# A fitted model's guesses for possibly hypothetical materials (not calculations)

K0.5Na0.5Ta0.75Nb0.25O3/AgNbO3 on KTaO3(001) was studied in an ML model of a dielectric-dependent hybrid + SOC (remark: this method failed a lab check), where its CBM of AgNbO3 relative to K0.5Na0.5Ta0.75Nb0.25O3 equals -0.50 eV. largely disordered Ca3Mg on an amorphous ZrO2 substrate, with 7 O/nm² at the interface was studied in ML-r²SCAN (remark: a learned potential made the glass), where its work of separation W_sep without relaxation equals 3.47 J/m2. Nb10Ir15Ru2 (space group P-1) was studied in ML-r²SCAN, where its free-carrier plasma frequency equals 3.08 eV. Rh5As6 (space group P6_3/mcm) was studied in ML-GGA-PBEsol, where its formation energy equals -0.47 eV per atom. Within ML-r2SCAN with HSE06 band edges, Ta2B on Cd2SeTe(001) (remark: this method failed a lab check) is found to have a φ_Bn of 0.00 eV. Within ML-r²SCAN, La3Nb14Si5Ge7C7 (space group P-3m1) is found to have a free-carrier plasma frequency of 2.60 eV. the fcc Rh(110)/B2 TbMg(110) interface, fit 2 was studied in ML-r2SCAN+rVV10 (remark: this method failed a lab check), where its ideal work of separation equals 4.56 J/m2. Within ML-r²SCAN, a (201) slab of Y6GeS5 (space group C2/m) is found to have a workfunction of 2.55 eV.